Estimates for ideal, clean interfaces

Task: estimate the ML-predicted r2SCAN+rVV10 result for tetragonal PdS (110) with a rock-salt InTe (100) overlayer (remark: this method failed a lab check: work of separation).
Answer: interfacial work of separation 0.8 J m-2

Q: What does ML-predicted r2SCAN+rVV10 give for Pb(001) on RuO2(101) (rutile structure) (remark: this method has passed no lab check, and failed one on pairs that react)?
A: The interfacial work of separation is 1.2 J m-2.

Q: What does ML-predicted r2SCAN+rVV10 give for Pm-3m LaSn3(100) on P63/mmc Dy(10-10)?
A: The interfacial work of separation is 2.2 J m-2.

Q: What does ML-predicted r2SCAN+rVV10 give for Ba (110) bonded to Nb-terminated Nb2AlC (0001) (remark: this method has passed no lab check, and failed one on pairs that react)?
A: The interfacial work of separation is 2 J m-2.

Q: What does ML-predicted r2SCAN+rVV10 give for hexagonal Ti (0001) with a cubic Fe4N (100) overlayer?
A: The interfacial work of separation is 4.7 J m-2.

Q: What does ML-predicted r2SCAN+rVV10 give for tetragonal CuAlSe2 (110) with a palmierite-type Ba3V2O8 (01-12) overlayer?
A: The interfacial work of separation is 0.8 J m-2.

Q: What does ML-predicted r2SCAN+rVV10 give for Pnma Ni2Si(100) on R-3m RbTmO2(10-14) (remark: this method failed a lab check: work of separation)?
A: The interfacial work of separation is 1.7 J m-2.

Task: estimate the ML-predicted r2SCAN+rVV10 result for La (001) bonded to Ta2Si (112) (remark: this method has passed no lab check, and failed one on pairs that react).
Answer: interfacial work of separation 2.8 J m-2

Q: What does ML-predicted r2SCAN+rVV10 give for tetragonal Nb4O5 (201) with a face-centered cubic Ni (111) overlayer?
A: The interfacial work of separation is 2.8 J m-2.

Q: What does ML-predicted r2SCAN+rVV10 give for rhombohedral MgCN2 (01-12) with an orthorhombic GeAsSe (001) overlayer?
A: The interfacial work of separation is 0.3 J m-2.

Task: estimate the ML-predicted r2SCAN+rVV10 result for Pm-3m Ni3Ge(110) on Pnna GeAsSe(001) (remark: this method failed a lab check: work of separation).
Answer: interfacial work of separation 2.1 J m-2

Task: estimate the ML-predicted r2SCAN+rVV10 result for C2/m CuAl(001) on Fm-3m Ir(111).
Answer: interfacial work of separation 4.4 J m-2

Task: estimate the ML-predicted r2SCAN+rVV10 result for orthorhombic Li2PdO2 (011) with an α-W (110) overlayer (remark: this method failed a lab check: work of separation).
Answer: interfacial work of separation 1.9 J m-2

Task: estimate the ML-predicted r2SCAN+rVV10 result for cubic Fe (110) with a L21 Co2FeAl (111) overlayer.
Answer: interfacial work of separation 4.9 J m-2

Q: What does ML-predicted r2SCAN+rVV10 give for rhombohedral RbYS2 (10-14) with an orthorhombic Ag2SiO3 (011) overlayer?
A: The interfacial work of separation is 1.2 J m-2.

Q: What does ML-predicted r2SCAN+rVV10 give for cubic Fe (111) with a rhombohedral Ti2O3 (0001) overlayer?
A: The interfacial work of separation is 2 J m-2.

Q: What does ML-predicted r2SCAN+rVV10 give for Ir (111) bonded to NiSi (111) (remark: this method has passed no lab check, and failed one on pairs that react)?
A: The interfacial work of separation is 4.4 J m-2.

Task: estimate the ML-predicted r2SCAN+rVV10 result for P4/mmm CoPt(100) on Pm-3m RbGeI3(110) (remark: this method failed a lab check: work of separation).
Answer: interfacial work of separation 1.6 J m-2

Q: What does ML-predicted r2SCAN+rVV10 give for Fd-3m YRh2(111) on Fd-3m LaRu2(111)?
A: The interfacial work of separation is 3.9 J m-2.

Task: estimate the ML-predicted r2SCAN+rVV10 result for orthorhombic Ge2ON2 (100) with a cubic ZnFe2O4 (111) overlayer.
Answer: interfacial work of separation 2.5 J m-2

Q: What does ML-predicted r2SCAN+rVV10 give for cubic CaS (100) with an orthorhombic CrB (111) overlayer (remark: this method failed a lab check: work of separation)?
A: The interfacial work of separation is 1 J m-2.

Task: estimate the ML-predicted r2SCAN+rVV10 result for orthorhombic AlGaN2 (110) [wurtzite (10-10)] with a hexagonal Ni3N (11-21) overlayer (remark: this method failed a lab check: work of separation).
Answer: interfacial work of separation 2.3 J m-2

Q: What does ML-predicted r2SCAN+rVV10 give for marcasite-type CuSe2 (010) with a β-Ta2N (11-2-1) overlayer?
A: The interfacial work of separation is 2.8 J m-2.

Task: estimate the ML-predicted r2SCAN+rVV10 result for defect chalcopyrite ZnAl2Se4 (100) with a tetragonal ZnGa2Se4 (100) overlayer.
Answer: interfacial work of separation 1.3 J m-2